formula; space group; case; functional; result
C19H13ClAs2; P-1; -; ML-r2SCAN+rVV10; me* (DOS) 4.8 mₑ
GaPdHfGe; P4/nmm; -; ML-DFT-r2SCAN; real permittivity ε′ at 633 nm 0.5
ZrFeF7; P21; -; ML-DFT-r2SCAN; intensity of the strongest IR band 754 km/mol
Ta2Ni (110) on Nb5N6 (0001); -; -; ML-r2SCAN+rVV10; work function of the film minus that of the substrate 0.38 eV
Cu6Co2Zn3NbSb6; P-6m2; -; ML-DFT-r2SCAN; position of the lowest plasmon resonance 16.0 eV
PaNS; P4/nmm; -; ML-DFT-r2SCAN; ab-plane effective electron mass 0.49 mₑ
Cu2GaSiTeS3; Cm; at 300 K; ML-DFT-r2SCAN; median group speed of heat-conducting phonon modes 2.48 km s⁻¹
Ga2Ho6NCl; Fm-3m; -; ML-r2SCAN+rVV10; absorptance averaged over the solar spectrum in the opaque limit 47.1 %
Pd2MoSi3; Pmc21; -; ML-DFT-r2SCAN; average volume per atom 14.4 A^3/atom
Fe2PdIr5; Amm2; -; ML-DFT-r2SCAN; average sound speed v_avg 3.07 km s⁻¹
Zr5OS4; I4/mmm; -; ML-DFT-r2SCAN; minimum unscreened ħω_p over polarizations 2.67 eV
Bi3Co3Mg; C2/m; -; ML-DFT-r2SCAN; DOS at EF 0.501 per eV per atom